These calculated values have been blurred a little, so none is exact.

We consider substitutional Pb on Ge or Si sites at the Ge/Si0.25Ge0.75(001) interface (1.59×10¹⁴ cm⁻²) (remark: the alloy is an ordered stand-in), for which the approximate r²SCAN E(impurity at interface) − E(impurity in bulk Ge) is -0.01 eV.
For a PtS2/Mo0.5W0.5Te2 heterobilayer (remark: this method failed a lab check: barrier for holes), the approximate r2SCAN+rVV10 with HSE06 band edges VBO (Mo0.5W0.5Te2 relative to PtS2) is 2.04 eV.
Note that the approximate r2SCAN (Ansatz, unrelaxed, k points: 4) ΔΦBn for the P-doped a-Ti0.33Si0.67/Si contact (sample 4, dopant on Si site 1 in plane 3, with 4 Si neighbors) is -0.7 eV.
The CBO (K0.5Ag0.5NbO3 relative to SrTiO3) for SrTiO3/K0.5Ag0.5NbO3 on SrTiO3(001) (remark: this method failed a lab check: barrier for electrons), according to approximate dielectric-dependent hybrid with spin–orbit coupling, is -0.5 eV.
This section concerns the Nb3Zr/a-SiO2 interface (remark: a learned potential made the glass), whose W_sep (unrelaxed) in approximate r²SCAN is 2.81 J/m2.
Within approximate r2SCAN+rVV10 with HSE06 band edges, the VBO (Sr2ZnN2 relative to Sr3BiN) for I4/mmm Sr2ZnN2(001) on Pm-3m Sr3BiN(100) comes to about 0.0 eV.
In the case of the zirconium-carbon pair (Zr(Si)–C(O)) in α-quartz silica (P3221) (remark: C_O–Zr_Si(-1) has rearranged away from the named sites), the binding energy (positive = bound) for C(O)′ + Zr(Si)^{×} ⇌ (C(O)-Zr(Si))′ from approximate r²SCAN is about 0.55 eV.
Approximate r²SCAN vacancy formation energy for V(Ta)-mediated Si(Ta) diffusion in bcc tantalum: 2.84 eV.
In the approximate HSE06 with spin–orbit coupling (Ansatz) description of the In-doped a-Ti0.50Si0.50/Si contact (sample 1, dopant on Si site 2 in plane 3, with 4 Si neighbors), the ΔΦBn is about 0.27 eV.
Modelling the vacancy-nitrogen pair (V(O)–N(O)) in hafnia (Pca21) (remark: N_O–v_O(+6) may not be converged; a level of N_O–v_O may be missing) with approximate r²SCAN, one finds that the binding energy (positive = bound) for N(O)^{••••} + V(O)^{••} ⇌ (N(O)-V(O))^{••••••} is -0.42 eV.
Approximate HSE puts the binding energy (positive = bound) for neutral defects for the vacancy-vacancy pair (V(Zn)–V(Zn)) in IGZO (P2/m, ordered alloy) (remark: v_Zn–v_Zn(0) can rearrange into a lower defect; v_Zn–v_Zn can rearrange into a lower defect; the host may rearrange around v_Zn(0)) at about 1.8 eV.
Result for O(i) diffusion in zincblende zinc sulphide (2- charge state), approximate HSE level, Em (3D): about 1.39 eV.
[approximate HSE] The binding energy (positive = bound) for neutral defects for the nitrogen-lanthanum pair (N(O)–La(Hf)) in ordered Hf0.5Zr0.5O2 (Pc, ordered alloy) is 1.84 eV.
Approximate r²SCAN predicts the W_sep (unrelaxed) for Co3Zr on amorphous HfO2 (remark: a learned potential made the glass) to be about 2.52 J/m2.
What does approximate r²SCAN give for the shift in band alignment of Si0.75Ge0.25 with respect to silicon of interstitial oxygen at the interface of Si0.75Ge0.25 grown on (110)-oriented silicon (0.6×10¹⁴ cm⁻²) (remark: the alloy is an ordered stand-in)? about 0.0 eV.
Turning to N on O's site next to a vacancy of O in ZrSiO4 (I41/amd), the approximate HSE binding energy (positive = bound) for N(O)^{×} + V(O)^{••} ⇌ (N(O)-V(O))^{••} amounts to about 0.55 eV.
What does approximate HSE give for the binding energy (positive = bound) for Fermi energy at the conduction band edge of the yttrium-scandium pair (Y(Zr)–Sc(Hf)) in ordered Hf0.5Zr0.5O2 (Pc, ordered alloy)? -0.3 eV.
We consider the niobium-magnesium pair (Nb(Ti)–Mg(Ti)) in rutile (titanium dioxide) (remark: sensitive to the host's soft mode; the host may rearrange around Mg_Ti–Nb_Ti(+1)), for which the approximate HSE binding energy (positive = bound) for Fermi level at the host's own trapped hole's level is -0.02 eV.
